Values estimated by a neural network for possibly hypothetical materials (not first-principles results).

Within ML-r2SCAN+rVV10, CoF2(100) [P4_2/mnm] on a BiNbO4(010) [Pnna] substrate (remark: this method failed a lab check) is found to have a separation work of 0.4 J/m². The (31-1) surface plane of Ca3Ga2P4 (space group C2/c, monoclinic) (from the bulk band edges) was studied in ML-HSE06, where its valence band maximum below the vacuum level equals 4.0 eV.